Machine-learning estimates, not calculations

Pd(001)/Ni2B(112); estimated r2SCAN+rVV10 (remark: this method has passed no lab check, and failed one on pairs that react); work of separation: 3.88 J/m²
Mo(110) on BN(0001) (layered boron nitride structure); estimated r2SCAN+rVV10 (remark: this method failed its lab check); work of separation: 1.04 J/m²
Ag(100) on top of TaC(100); estimated r2SCAN+rVV10; work of separation: 1.71 J/m²
MgAl2O4(110) on top of orthorhombic perovskite BaTiO3(010); estimated r2SCAN+rVV10; work of separation: 2.66 J/m²